Machine-learning estimates for known or invented materials:

Zn6SiO8 [Fm-3m, No. 225]
functional: ML-r2SCANh
static dielectric constant: 15.3

Sr2SF2 [P-3m1, No. 164]
functional: ML-PBE0
static dielectric constant: 8.6

YCu2InO4 [P-3m1, No. 164]
functional: ML-r2SCAN meta-GGA
static dielectric constant: 9.5

Be4Si5As6P2C [P212121, No. 19]
functional: ML-HSEsol
static dielectric constant: 10.2

K2MnI4 [I4/mmm, No. 139]
functional: ML-r2SCAN+U+rVV10 and HSE06
static dielectric constant: 8.4

TaNb2Ag3O9 [R-3]
functional: ML-r2SCAN meta-GGA
static dielectric constant: 88

Y2InGaTe6 [Cmc21, No. 36]
functional: ML-r2SCAN+rVV10
static dielectric constant: 13.4

Rb4Ce3Hg4SeO12 [Cm, No. 8]
functional: ML-r2SCAN meta-GGA
static dielectric constant: 13.7

CuGaSiTe4 [I-4, No. 82]
functional: ML-r2SCAN and r2SCAN+rVV10
static dielectric constant: 12.0

Sr4Pb6O12Se [Cm]
functional: ML-r2SCAN meta-GGA
static dielectric constant: 18.0

ordered Cs0.8K0.2F [I4/m, No. 87]
functional: ML-r2SCAN meta-GGA
static dielectric constant: 8.9

β-Zn3As2O6
functional: ML-r2SCAN meta-GGA
static dielectric constant: 6.55